Estimated by a model fitted to DFT

formula, symmetry, case, method, remark, result
HfSiO4, I41/amd, N on O's site next to Sn on Hf's site, ML-estimated HSE06, shallow levels aren't counted, thermodynamic charge transition level (-1/-3) from the valence band 5.84 eV
rutile SnO2, -, Hf on Sn's site next to N on O's site, ML-estimated HSE06, shallow levels aren't counted, position of the 0/-1 level above the VBM 2.42 eV
4H-SiC, -, interstitial Si directly beside Cd on the Si sublattice, ML-estimated HSE06, shallow levels aren't counted, energy of the +1/0 transition above the valence band top 0.52 eV
polar orthorhombic HfO2, Pca21, interstitial Be with Li at an interstitial site as its nearest neighbour, ML-estimated HSE06, shallow levels aren't counted, transition level above valence band (+1/-1) 5.16 eV